Surrogate-model predictions

When an As–In defect pair (As_{O}–In_{Al}) in θ-Al₂O₃ is calculated with ML-predicted HSE06, the binding energy of the complex (As_{O}′ + In_{Al}× ⇌ (As_{O}-In_{Al})′, energy cost of separating the pair) is 0.26 eV.
We ran ML-HSE06 on a P–Cu defect pair (P_{O}–Cuᵢ) in monoclinic HfO₂ (#14) and found that its binding energy of the complex (Fermi energy at the conduction band edge, energy cost of separating the pair) is 0.7 eV.
When Fe on Hf's site next to La on Hf's site in HfZrO4 (Pc) (an ordered alloy) is calculated with ML-estimated HSE06, the binding energy of the complex (neutral pair from neutral constituents, energy cost of separating the pair) is 0.61 eV.
We ran ML-estimated HSE06 on an O–Li defect pair (O_{Si}–Liᵢ) in Si and found that its binding energy of the complex (O_{Si}′ + Liᵢ• ⇌ (O_{Si}-Liᵢ)×, energy cost of separating the pair) is 1.35 eV.
We ran ML-HSE06 on a Cl–W defect pair (Cl_{S}–W_{Mo}) in 2H-MoS₂ (#194) and found that its binding energy of the complex (Fermi energy at mid-gap, energy cost of separating the pair) is -0.01 eV.
When Taᵢ diffusion in monoclinic ZrO₂ (q=+1) is calculated with ML-HSE06, the migration barrier is 2.77 eV.
We ran surrogate HSE06 on an Al–As defect pair (Al_{C}–As_{C}) in 4H-SiC (remark: shallow levels aren't counted) and found that its (+/2+) CTL above the VBM is 0.58 eV.